compound	symmetry	method	bare plasma frequency ωpl [eV]
Ca3In4	R-3, no. 148	ML-r2SCAN	3.5